Compound  Method  Unrelaxed interfacial cleavage energy [J m⁻²]
monolayer BiOI on graphite  ML-r2SCAN+rVV10  0.26
vanadium nitride (100)/ML molybdenum ditelluride junction  ML-r2SCAN+rVV10  0.61
vanadium disulfide/ML zirconium trisulfide junction  ML-r2SCAN+rVV10  0.29
ruthenium(0001)/ML platinum ditelluride junction  ML-r2SCAN+rVV10  1.93
monolayer MoSSe (S side down) on NbS2  ML-r2SCAN+rVV10  0.34
rhodium ditelluride/ML MoSi₂N₄ junction  ML-r2SCAN+rVV10  0.29
hafnium nitride (100)/ML platinum disulfide junction  ML-r2SCAN+rVV10  2.63
monolayer arsenene on Au(110)  ML-r2SCAN+rVV10  1.00